Estimated by a model fitted to DFT

| crystal | symmetry | case | functional | remark | result |
|---|---|---|---|---|---|
| monoclinic HfO2 | - | Sr substituting for Hf paired with an extra, interstitial Ni atom | surrogate HSE06 | shallow levels aren't counted | energy of the +1/0 transition above the valence band top 1.46 eV |
| crystalline InGaZnO4, with Ga and Zn ordered in rows | - | Mg occupying one In site in the first coordination shell of Ta at a site normally held by Ga | surrogate HSE06 | - | binding energy with pair and constituents neutral 3.2 eV |
| SiC | F-43m | vacancy-mediated Zn diffusion, 3C, on C's site, paired with a vacancy of C, charge +2 | ML-estimated HSE06 | - | migration enthalpy 5.37 eV |
| Si | - | substitutional Al complexed with vanadium in an interstitial position | ML-estimated HSE06 | shallow levels aren't counted | transition level above valence band (+1/0) 0.88 eV |
| cuprite Cu2O | - | Mo occupying one Cu site immediately neighbouring Be substituting for Cu | ML-HSE06 | - | pair binding energy for a Fermi level at the conduction band's bottom 0.26 eV |
| α-Al2O3 | - | 1NN complex of substitutional Ga on the Al site with the N_O substitutional defect | ML-HSE06 | - | binding energy associated with Ga_Al(-2) + N_O(-1) → Ga_Al–N_O(-3) -0.87 eV |
| cubic AlAs | - | Si_Al-Mn_i pair | ML-predicted HSE06 | shallow levels aren't counted | +1/0 charge-state transition energy above the VBM 1.89 eV |
| hexagonal La2O3 | - | extra F atom between lattice sites and one Li atom in place of a host La atom side by side | ML-estimated HSE06 | shallow levels aren't counted | transition level above valence band (-1/-3) 1.77 eV |
| rhombohedral LaAlO3 | - | Li at a La site next to Mn in place of one Al atom | ML-predicted HSE06 | shallow levels aren't counted | transition level above valence band (+3/+2) 0.03 eV |
| bixbyite In2O3 | - | Ni(i)^+3 | estimated HSE06 | - | diffusion barrier 1.09 eV |
| monoclinic ZrO2 | - | Ga on the Zr sublattice and a single P atom replacing O side by side | ML-HSE06 | shallow levels aren't counted | transition level below conduction band (+4/+2) 2.81 eV |
| α-GaN | - | complex of Ge on the Ga sublattice and interstitial Na at nearest-neighbour separation | surrogate HSE06 | - | pair binding energy (Ge_Ga(+1) + Na_i(+1) → Ge_Ga–Na_i(+2)) -0.47 eV |
| 2H-WSe2 | P63/mmc | Ta on W's site next to interstitial C | estimated HSE06 | shallow levels aren't counted | position of the +1/0 level above the VBM 1.18 eV |
| low quartz (SiO2) | - | Ga_Si substitutional defect immediately neighbouring the Zn_Si substitutional defect | surrogate HSE06 | - | pair binding energy at total charge -1 0.87 eV |
| β-Ga2O3 | - | nearest-neighbor pair of iron at a gallium site and an aluminum atom occupying a gallium site | ML-estimated HSE06 | - | association energy for Al_Ga(0) + Fe_Ga(0) → Al_Ga–Fe_Ga(0) 0 eV |
| zinc-blende CdTe | - | Mn on interstitial sites, q = +1 | ML-predicted r2SCAN | - | long-range migration barrier 0.45 eV |
| zinc-blende GaAs | - | Ni_Ga substitution paired with Se on the As site | surrogate HSE06 | - | stabilization energy of the pair in Ni_Ga(-1) + Se_As(+1) → Ni_Ga–Se_As(0) 0.47 eV |
| rutile TiO2 | - | Al_Ti substitution paired with Be at a Ti site | estimated HSE06 | - | defect-pair binding energy for Al_Ti(-1) + Be_Ti(-2) → Al_Ti–Be_Ti(-3) -0.04 eV |
| α-quartz GeO2 | - | 1NN complex of the B-on-Ge substitution with a single W atom replacing Ge | estimated HSE06 | shallow levels aren't counted | distance of the +1/0 level below the conduction band 1.86 eV |
| wurtzite AlN | P63mc | single Li atom replacing Al next to P occupying one N site | ML-estimated HSE06 | shallow levels aren't counted | +4/+3 level relative to the VBM 0.81 eV |
| molybdenite (MoS2) | P63/mmc | Li on Mo's site next to N on S's site | surrogate HSE06 | - | binding energy for all-neutral constituents 0.74 eV |
| diamond-cubic Ge | Fd-3m | N on Ge's site next to interstitial C | surrogate HSE06 | - | complex binding energy for total charge +1 2.54 eV |
| HfZrO4 | Pc | nearest-neighbour configuration of a single Sc atom replacing Hf and Fe at a site normally held by Zr, an ordered alloy | ML-predicted HSE06 | shallow levels aren't counted | thermodynamic charge transition level (0/-1) from the valence band 1.06 eV |
| wurtzite ZnO | - | Fe_i carrying total charge +3 | surrogate HSE06 | - | migration barrier 0.88 eV |
| diamond | - | O in interstitial configuration [0] | ML-r2SCAN | - | kinetic barrier to long-range diffusion 3.5 eV |
| tetragonal rutile SnO2 | - | C_O-Ga_Sn pair | ML-estimated HSE06 | shallow levels aren't counted | transition level above valence band (+3/+1) 2.05 eV |